Rough figures, taken from calculations and perturbed at random.

For Cu_i migration in diamond-cubic Si (Fd-3m, q = +1), we find the approximate r2SCAN meta-GGA barrier to long-range migration in three dimensions to be about 0.76 eV.
Approximate r2SCAN meta-GGA | N_i migration in monoclinic HfO2 (P21/c, q = +3) | upper bound on the 3D migration barrier | 2.29 eV
Approximate r2SCAN+rVV10 with HSE06 band edges | monolayer W0.25Mo0.75Se2 stacked on monolayer ZrSSe | E_c(Mo0.75W0.25Se2) - E_c(ZrSSe) | 1.12 eV
For Pm-3n Mo3Si(100) on I4/mmm Ba2ZrS4(001) (remark: this method failed a lab check: a barrier's change between two metals on one substrate), we find the approximate r2SCAN+rVV10 with HSE06 band edges electron Schottky barrier to be about -1.1 eV.
The entry for migration of the Y_Al–V_Al pair in wurtzite AlN (P63mc, q = -3) records the approximate r2SCAN meta-GGA peak energy of the highest guest-atom jump as 0.1 eV.
For the N–Cu complex (NO–CuZn) in wurtzite ZnO (P63mc) (remark: the host may rearrange around N_O(+3)), the approximate HSE06 hybrid DFT pairing energy ((Cu_Zn-N_O)^••• from Cu_Zn^× + N_O^•••, isolated defects minus complex) is 0.94 eV.
The entry for Mg on Si's site next to interstitial K in alpha-quartz SiO2 (P3221) (remark: the host may rearrange around Mg_Si(0)) records the approximate HSE06 hybrid DFT pairing energy (neutral pair from neutral constituents, isolated defects minus complex) as about 7.25 eV.
Our approximate r2SCAN+rVV10 with HSE06 band edges estimate of the E_v(HgI2) - E_v(HfNI) for monolayer HfNI stacked on monolayer HgI2 (remark: this method failed a lab check: barrier for holes) is -1.0 eV.
What does approximate HSE06 hybrid DFT give for the metastable (−/2−) double acceptor level below the conduction band of an O interstitial (O_i) in hexagonal La2O3 (P-3m1)? about 4.14 eV.
[approximate r2SCAN+rVV10] The unrelaxed W_sep for the single-layer antimonene/NiAl(110) interface is 0.65 J/m2.
The approximate r2SCAN+rVV10 with HSE06 band edges functional places the E_v(MoTe2) - E_v(BN) for monolayer BN stacked on monolayer MoTe2 (remark: this method failed a lab check: barrier for holes) at about 1.5 eV.
Property: E_seg (bulk → site); system: P_Si at the a-Ti0.62(Si,Ge)0.38/Si0.5Ge0.5 contact (sample 3, plane 5, site 1, neighbours: 1 Ge, 3 Si); approximate r2SCAN (VASP, relaxed, force limit: 0.01, k points: 4) value: -0.67 eV.
The approximate r2SCAN meta-GGA number for the mean segregation energy ΔE_seg per point defect of a Σ11(332) grain boundary in Mo with O in hole 2 is about -2.62 eV.
Within approximate HSE06 hybrid DFT, the (3+/2+) triple donor level above the valence band for the vacancy–Cl complex (VO–ClO) in baddeleyite (ZrO2) comes to about 3.79 eV.
